## HoSc2S3 (Immm)
ML-r²SCAN results
plasma frequency: 6.16 eV

## non-crystalline (Ta2O5)0.29(ZrO2)0.516(BaO)0.194
ML-r2SCAN+rVV10 results
remark: a learned potential made the glass
formation energy: -3.36 eV/atom

## CuMgNi2O4 (I4/mmm)
ML-r2SCAN+U results
predicted band gap: 0.46 eV

## Li3RhF6 (R-3), point defect V_F
ML-DD-RSH-CAM results
remark: further charges may be stable
transition level above valence band (0/-1): 7.11 eV